Machine-learning estimates, not calculations

Formula; Method; Remark; Work of separation [J m⁻²]
P6/mmm TaB2(10-11) on F-43m InSb(110); estimated r2SCAN+rVV10; this method failed a lab check: work of separation; 1.07
Fm-3m Pt(100) on I4/mmm Pt₂Si(101); estimated r2SCAN+rVV10; -; 3.43
Pca2₁ ZrO₂(110) on Pnma ScAlO₃(001); estimated r2SCAN+rVV10; -; 2.33
Fm-3m Rh(111) on Fd-3m Si(100); estimated r2SCAN+rVV10; this method failed a lab check: work of separation; 3.99
Fm-3m CaF2(111) on Immm K2PtS2(011); estimated r2SCAN+rVV10; -; 0.39
Pm-3n W(111) on Fm-3m Cu(110); estimated r2SCAN+rVV10; -; 4.79
K(110)/C49-type HfSi₂(111) interface; estimated r2SCAN+rVV10; this method has passed no lab check, and failed one on pairs that react; 1.11
P63/mmc Al5C3N(0001) on I41/amd LuPO4(110); estimated r2SCAN+rVV10; -; 1